Surrogate-model predictions

We ran surrogate HSE06 hybrid DFT on Ag_La-Li_La in rhombohedral AlLaO3 (R-3c) and found that its E_bind (neutral defects, positive means attraction) is 1.04 eV.
When Ru_Si-Sb_Si in zinc-blende Si0.5Ge0.5 (ordered alloy phase) is calculated with ML-HSE06 hybrid DFT, the E_bind ((Ru_Si–Sb_Si)⁰ from Ru_Si¹⁻ + Sb_Si¹⁺, positive means attraction) is 0.35 eV.
When N_O-Cr_i in hexagonal La2O3 (P-3m1) is calculated with ML-HSE06 hybrid DFT (remark: shallow levels aren't counted), the acceptor ionization energy (0/1-) is 3.95 eV.
We ran surrogate HSE06 hybrid DFT on Be_C-S_C in zinc-blende CSi and found that its E_bind ((Be_C–S_C)¹⁺ from Be_C¹⁻ + S_C²⁺, positive means attraction) is 1.19 eV.
When C_i-Mn_i in cubic InP (F-43m) is calculated with surrogate HSE06 hybrid DFT (remark: shallow levels aren't counted), the (2+/1+) CTL above the VBM is 0.01 eV.
When Mo migration by the interstitial mechanism in SrTiO3 (I4/mcm) (tetragonal, charge +3) is calculated with ML-predicted r2SCAN meta-GGA, the migration barrier is 2 eV.
When As_Ga-F_N in hexagonal GaN is calculated with ML-HSE06 hybrid DFT, the E_bind ((As_Ga–F_N)²⁺ from As_Ga⁰ + F_N²⁺, positive means attraction) is 1.48 eV.
We ran surrogate HSE06 hybrid DFT on Na_Sn-Si_Sn in α-OSn (P4/nmm) and found that its E_bind (Fermi energy at mid-gap, positive means attraction) is 0.2 eV.
When Sb_Al-V_Al in alpha-Al2O3 is calculated with ML-predicted HSE06 hybrid DFT, the E_bind ((Sb_Al–V_Al)¹⁻ from Sb_Al²⁺ + V_Al³⁻, positive means attraction) is 3.09 eV.
When La_Hf-V_Zr in ordered Hf0.5Zr0.5O2 (Pc) (ordered alloy phase) is calculated with ML-estimated HSE06 hybrid DFT (remark: shallow levels aren't counted), the (0/1-) CTL below the CBM is 4.51 eV.
When B_Zr-In_Zr in baddeleyite (O2Zr) is calculated with estimated HSE06 hybrid DFT, the E_bind ((B_Zr–In_Zr)⁰ from B_Zr¹⁺ + In_Zr¹⁻, positive means attraction) is 1.14 eV.
When Zn_W-V_S in tungstenite (S2W) (P63/mmc) is calculated with ML-estimated HSE06 hybrid DFT, the E_bind ((Zn_W–V_S)²⁻ from Zn_W²⁻ + V_S⁰, positive means attraction) is 0.61 eV.
We ran ML-predicted HSE06 hybrid DFT on Mn_i-Si_i in diamond cubic Si (remark: shallow levels aren't counted) and found that its acceptor ionization energy (0/1-) is 1.13 eV.
We ran ML-estimated r2SCAN meta-GGA on migration of the Ti interstitial in OZn (P63mc) (wurtzite, q = +4) and found that its migration barrier is 1.42 eV.
We ran ML-predicted HSE06 hybrid DFT on Fe_Al-S_N in 2H-AlN and found that its E_bind (Fermi energy at the valence band edge, positive means attraction) is -0.16 eV.
When C_i-Cr_i in quartz (O2Si) (P3221) is calculated with ML-HSE06 hybrid DFT (remark: shallow levels aren't counted), the (1-/2-) CTL above the VBM is 7.31 eV.